Neural-network predictions for materials that may not exist (not first-principles results)

Calculations on CdBe$_2$S$_3$ (P-1) with ML-DD-RSH-CAM with spin-orbit coupling yield a predicted E$_g$ of 4.50 eV.